# Values estimated by a neural network for real and hypothetical materials

Calculations on BaLu2S2O2 (space group Pnma) with ML-r²SCAN shifted to the HSE06 gap yield a direct optical absorption coefficient α at λ = 589 nm of 0 per μm.
With ML-DFT-r2SCAN, we obtain for CaNi3Si2 (space group No. 194) a Young's modulus of 142 GPa.
Calculations on SrAgGa2Y (space group No. 119) with ML-DFT-r2SCAN yield an elastic constant C66 of 31 GPa.
Calculations on SrZnAl2 (space group No. 63) with ML-DFT-r2SCAN yield a density of 3.8 g cm⁻³.
Calculations on Ca3CoIrO6 (space group No. 15) with ML-r²SCAN+U yield a phonon free energy F_ph(200 K) of 45 meV/atom.
Calculations on SnPt2Sb6 (space group No. 58) with ML-r²SCAN+rVV10 yield a cohesive energy of 4.0 eV/atom.
Calculations on MgZrCr3O12 (space group No. 33) with ML-r²SCAN shifted to the HSE06 gap yield a Δn(589 nm) of 0.016.
With ML-r²SCAN+U, we obtain for SrMnO4 (space group No. 14) a phonon free energy F_ph(50 K) of 67 meV/atom.
With ML-DFT-r2SCAN, we obtain for Rb5CrF8 (space group No. 14) a largest local moment of 2.4 Bohr magnetons.
With ML-DFT-r2SCAN, we obtain for the (100) surface of CaGe7N10 (space group Pc) (from the bulk band edges) a conduction band minimum below the vacuum level of 3.2 eV.
With ML-DFT-r2SCAN, we obtain for Ti3Co3Si (space group No. 12) a DOS at E_F of 0.69 per eV per atom.
Calculations on the interface of InP0.875As0.125 with Mg0.4375Cd0.5625S, coherently strained to (001)-oriented InP with ML-HSE06 + spin-orbit coupling yield a predicted E_g(Cd0.5625Mg0.4375S) of 2.8 eV.
Calculations on Rb2Fe3O8 (space group No. 100) with ML-r²SCAN+U and HSE06 yield a max. longitudinal piezo coefficient e of 0.4 C m⁻².
With ML-r²SCAN + spin-orbit coupling, we obtain for Ag2SBr4 (space group I4/mmm) an E_g (r2SCAN+SOC) of 1.0 eV.
Calculations on Na3BeAlSn2O8 (space group No. 57) with ML-DFT-r2SCAN yield a minimum lattice contribution to the thermal conductivity of 1.6 W m⁻¹ K⁻¹.
Calculations on P63mc CdSe(10-10) on P-42m AgIn5Se8(001) with ML-r²SCAN+rVV10 with HSE06 band edges yield a conduction band discontinuity ΔE_c (positive if higher in CdSe) of 0.3 eV.